Estimates, from a fitted model

# ML-estimated elastic constant C33 [gigapascals]; ML-estimated enthalpy of formation [eV per atom]
TaBiIrO6 250, -1.84
SrCu9W4O22 170, -1.59
CAsS3 27, 0.02
ScP0.95Ru0.05O4 [I41/amd] 400, -3.22
SrCu2Al9 [P6/mmm] 160, -0.20
CsInH8N4 55, -0.27
CeGeSbO [P4/nmm] 90, -1.71
AgRhS2 180, -0.40
Gd1.92Nd0.08SeO2 180, -3.49
Gd4GaCO9 230, -3.22
GaAg3Bi2S6 80, -0.36
Cr3P0.98Sb0.02 240, -0.46
ScSb2 120, -0.70
AlTe 50, -0.52
HfMgTlN3 220, -0.84
O6Pb2W 140, -1.63
Cr0.5Fe0.5ClF 51, -1.94
MnFe3Cu3Sb3P 170, -0.14
GaP0.98S0.02 [P63mc] 170, -0.54
Rb2SrCr2O8 73, -2.26
Mg0.056Hf0.056Al0.7104In0.1776N 300, -1.33
Tb0.75Y0.25 71, -0.07
Sn2Mo 220, -0.05
Er2Co4MoAs2 240, -0.61